Machine-learning estimates.

Within ML-r²SCAN+U, CuHf4(AsO4)6 (space group R-3, rhombohedral) (at 300 K) is found to have a κ_lat without phonon-isotope scattering of 1.32 W m-1 K-1.
Within ML-r²SCAN+rVV10, Cs2TlAs (space group Amm2, orthorhombic) (at 300 K) is found to have a κ_lat without phonon-isotope scattering of 0.43 W m-1 K-1.
KAl3GeSb2 (space group Pnnm, orthorhombic) (temperature: 300) was studied in ML-r²SCAN, where its isotropic average of the lattice thermal conductivity tensor at 300 K without isotopic disorder (phonon Boltzmann equation, r2SCAN meta-GGA) equals 3.4 W m-1 K-1.
W3Te3Se2S (space group Pnnm, orthorhombic) (at 300 K) was studied in ML-r²SCAN, where its κ_lat without phonon-isotope scattering equals 22.6 W m-1 K-1.
MgAsP (space group Pna21, orthorhombic) (temperature: 300) was studied in ML-r²SCAN+rVV10, where its isotropic average of the lattice thermal conductivity tensor at 300 K without isotopic disorder (phonon Boltzmann equation, r2SCAN meta-GGA) equals 9.7 W m-1 K-1.
Within ML-r²SCAN, InTiTaO6 (space group P-31c, trigonal) (at 300 K) is found to have a κ_lat without phonon-isotope scattering of 6.3 W m-1 K-1.
Within ML-r²SCAN+U, MnGa2F6 (space group C2/c, monoclinic) (at 300 K) is found to have a κ_lat without phonon-isotope scattering of 1.26 W m-1 K-1.
Within ML-r²SCAN+rVV10, AgIn4P3SeS (space group Imm2) (temperature: 300) is found to have an isotropic average of the lattice thermal conductivity tensor at 300 K without isotopic disorder (phonon Boltzmann equation, r2SCAN meta-GGA) of 2.70 W m-1 K-1.
Al2Te3 (space group Pmmn, orthorhombic) was studied in ML-r²SCAN+rVV10, where its isotropic average of the lattice thermal conductivity tensor at 300 K without isotopic disorder (phonon Boltzmann equation, r2SCAN meta-GGA) equals 3.3 W m-1 K-1.
NdNiBi (space group F-43m, cubic) was studied in ML-r²SCAN, where its isotropic average of the lattice thermal conductivity tensor at 300 K without isotopic disorder (phonon Boltzmann equation, r2SCAN meta-GGA) equals 6.1 W m-1 K-1.
Mg2Sn3O8 (space group P63mc, hexagonal) (at 300 K) was studied in ML-r²SCAN, where its κ_lat without phonon-isotope scattering equals 11.8 W m-1 K-1.
Within ML-r²SCAN+rVV10, SrZnTe2 (space group R32, rhombohedral) (temperature: 300) is found to have an isotropic average of the lattice thermal conductivity tensor at 300 K without isotopic disorder (phonon Boltzmann equation, r2SCAN meta-GGA) of 0.68 W m-1 K-1.
CuAl3O2N2 (space group P-3m1, trigonal) (at 300 K) was studied in ML-r²SCAN+rVV10, where its κ_lat without phonon-isotope scattering equals 57 W m-1 K-1.
Gd3HfSc2As3O18 (space group P-1, triclinic) (at 300 K) was studied in ML-r²SCAN, where its κ_lat without phonon-isotope scattering equals 3.04 W m-1 K-1.
AuScS2 (space group R-3m, rhombohedral) (at 300 K) was studied in ML-r²SCAN, where its κ_lat without phonon-isotope scattering equals 8.1 W m-1 K-1.
Sr10Zr5O32 (space group R3, rhombohedral) (at 300 K) was studied in ML-r²SCAN, where its κ_lat without phonon-isotope scattering equals 1.35 W m-1 K-1.
Within ML-r²SCAN, K3Na2CuSnSb17 (space group P1, triclinic) is found to have an isotropic average of the lattice thermal conductivity tensor at 300 K without isotopic disorder (phonon Boltzmann equation, r2SCAN meta-GGA) of 0.286 W m-1 K-1.
CaZnTeO (space group P-3m1) was studied in ML-r²SCAN, where its isotropic average of the lattice thermal conductivity tensor at 300 K without isotopic disorder (phonon Boltzmann equation, r2SCAN meta-GGA) equals 3.9 W m-1 K-1.
CdGeTe2 (space group P3m1, trigonal) (at 300 K) was studied in ML-r²SCAN+rVV10, where its κ_lat without phonon-isotope scattering equals 1.27 W m-1 K-1.
Within ML-r²SCAN+U, CrNb3(PO4)6 (space group R3, rhombohedral) (at 300 K) is found to have a κ_lat without phonon-isotope scattering of 1.39 W m-1 K-1.
Within ML-r²SCAN+rVV10, ordered Hg0.25Cd0.5Zn0.25Se (space group P-42m, tetragonal) (at 300 K) is found to have a κ_lat without phonon-isotope scattering of 1.33 W m-1 K-1.
Ba2SrSn2Pt8O20 (space group P-1, triclinic) was studied in ML-r²SCAN, where its isotropic average of the lattice thermal conductivity tensor at 300 K without isotopic disorder (phonon Boltzmann equation, r2SCAN meta-GGA) equals 9.3 W m-1 K-1.
Within ML-r²SCAN, Cr2B9P13 (space group P3m1) (temperature: 300) is found to have an isotropic average of the lattice thermal conductivity tensor at 300 K without isotopic disorder (phonon Boltzmann equation, r2SCAN meta-GGA) of 102 W m-1 K-1.
Within ML-r²SCAN, Sc6WO12 (space group R-3, rhombohedral) (at 300 K) is found to have a κ_lat without phonon-isotope scattering of 5.6 W m-1 K-1.
Within ML-r²SCAN+rVV10, PrBiO3 (space group R3c, rhombohedral) is found to have an isotropic average of the lattice thermal conductivity tensor at 300 K without isotopic disorder (phonon Boltzmann equation, r2SCAN meta-GGA) of 2.89 W m-1 K-1.
LiGaSi (space group F-43m, cubic) (at 300 K) was studied in ML-r²SCAN, where its κ_lat without phonon-isotope scattering equals 13.6 W m-1 K-1.
Within ML-r²SCAN+U, CaMn(SiO3)2 (space group R-3, rhombohedral) (at 300 K) is found to have a κ_lat without phonon-isotope scattering of 7.0 W m-1 K-1.
Ra3HfP2S6O3 (space group P1, triclinic) (temperature: 300) was studied in ML-r²SCAN+rVV10, where its isotropic average of the lattice thermal conductivity tensor at 300 K without isotopic disorder (phonon Boltzmann equation, r2SCAN meta-GGA) equals 0.87 W m-1 K-1.
Nb2O5 (space group P21) (at 300 K) was studied in ML-r²SCAN, where its κ_lat without phonon-isotope scattering equals 4.3 W m-1 K-1.
Within ML-r²SCAN+rVV10, Sn4GeAu2Se9 (space group Cc, monoclinic) (at 300 K) is found to have a κ_lat without phonon-isotope scattering of 0.301 W m-1 K-1.
Y6Ge3Se9S5 (space group Fddd, orthorhombic) (at 300 K) was studied in ML-r²SCAN+rVV10, where its κ_lat without phonon-isotope scattering equals 1.19 W m-1 K-1.
ThCrSeS2 (space group Pnma, orthorhombic) was studied in ML-r²SCAN+D4, where its isotropic average of the lattice thermal conductivity tensor at 300 K without isotopic disorder (phonon Boltzmann equation, r2SCAN meta-GGA) equals 1.96 W m-1 K-1.